Compound & Symmetry & System & Functional & Remark & Result \\
\hline
AgRhOF₄ & No. 2 & - & ML-r2SCAN+rVV10 & - & plasma frequency 0.7 eV \\
Zr₉Al₂Ge₇C₄Se₂ & No. 187 & - & ML-r2SCAN+rVV10 & - & bulk modulus 135 GPa \\
Sr₁₆UZn₈Te₇Se₆O₄₂ & No. 225 & (1 1 0) surface plane & ML-r2SCAN & - & ionization energy 4.3 eV \\
monolayer PbI2 on HfN(100) & - & - & ML-r2SCAN+rVV10 & - & unrelaxed work of separation 1.7 J/m² \\
crystalline AgTaN₂/amorphous ZrO₂ interface & - & - & ML-r2SCAN & a learned potential made the glass; this method failed a lab check & effective work function 4.2 eV \\
PtInSi & Cmce & (401) surface & ML-r2SCAN & - & surface energy 1.0 J/m2 \\
amorphous indium tin magnesium oxide (In₀.₃₈Sn₀.₃₂Mg₀.₃O₁.₅₁) & - & - & ML-r2SCAN & a learned potential made the glass & static dielectric constant 14 \\
amorphous hafnium tantalum potassium silicon oxide (Hf₀.₅₃Ta₀.₂₁K₀.₁₈Si₀.₀₈O₁.₈₃₅) & - & - & ML-r2SCAN with HSE06's shift & a learned potential made the glass; this method failed a lab check & estimated Tauc gap 5.1 eV \\
Rb₂HgS₂ & No. 139 & Rbᵢ diffusion, ion charge: 1, path: the easiest & ML-r2SCAN on a learned potential's paths & - & migration barrier 0.2 eV \\
LiMn₂Ag₂As₃O₁₁ & No. 143 & - & ML-r2SCAN+U & - & hole mass 8 m_e \\
Cs₂TlF₃ & No. 12 & - & ML-r2SCAN & - & energy of formation -2.5 eV/atom \\
Y₆Au₂C & No. 14 & (1 0 1) surface plane & ML-RPBE & - & adsorption energy of CO by RPBE -2.4 eV \\
Ba₂ScAlO₅ & No. 14 & evaluated at temperature T = 300 K & ML-r2SCAN & - & isotopically pure lattice thermal conductivity 2.4 W/(m K) \\
Zr₂PaAg₂₁Pt₁₄ & No. 51 & - & ML-r2SCAN+rVV10 & - & plasma frequency 3.5 eV \\
Os(101̄0) contact to 1L-PtSe₂ & - & - & ML-r2SCAN+rVV10 & - & unrelaxed work of separation 2.4 J/m² \\
Rh & - & dilute V dopant & ML-r2SCAN & - & heat of solution from its element -1.7 eV \\
Ca₂Co₂CuP₄ & No. 115 & - & ML-r2SCAN & - & plasma frequency 3.5 eV \\
NdNiP & No. 194 & - & ML-r2SCAN & - & phonon-limited resistivity at 300 K 47 μΩ cm \\
VPt₃Co & No. 8 & - & ML-r2SCAN & - & bulk modulus 236 GPa \\
Ba₃ScN₃ & No. 2 & - & ML-r2SCAN & - & estimated band gap 1.3 eV \\
IrHf2S6 & P-31m & - & ML-HSE06 & - & energy of formation -1.2 eV/atom \\
CdCaTe2 & I-42d & (114) surface & ML-r2SCAN+rVV10 & - & surface energy 0.4 J/m2 \\
Cd4Cu7Si4AuS16 & Pnma & - & ML-r2SCANh & without LO-TO splitting & top optical phonon 556 cm-1 \\
In2AlPSe3 & Cm & - & ML-r2SCAN and r2SCAN+rVV10 & - & electronic permittivity 7.1 \\